Estimates, from a fitted model

ML-estimated energy gap [eV]:
Si0.03S0.97 | 2.80
ErIr0.05Ta0.95O4 | 4.10
Al3Rb3Ge7S20 | 3.29
Rb1.95Cs0.05CdCl4 | 4.91
Cu1.8Ag0.2GeS4 | 1.44
CsB2S4 | 3.28
Cd3S2Cl2 | 2.91
Tl0.1Ag0.9SbS2 | 1.72
CsHo9Zn4Se18 | 1.94
CuIn0.9Ga0.1S2 | 1.54
Ir2In3K3Se10 | 1.44
Tm0.8Lu0.2VO4 | 3.67
Na5Ga5Te8Pt2Se4 | 1.12
AgSmP1.98As0.02Se7 | 1.84
Fe0.98Gd0.02I2 | 4.59
Pb0.9Ge0.1S | 0.84
Ag2ZnAs2O7 | 2.89
Y0.32Ga0.68N | 3.15
Pr3SO6Cl3 | 5.38
IrZnSm2S6 | 1.55
Cu1.18Al0.82Se1.9 | 2.34
Tl0.8In0.8Ge0.2Se2 | 1.84
Ca0.9Mn0.1Pd3O4 | 0.26
InAs0.41Sb0.59 | 0.11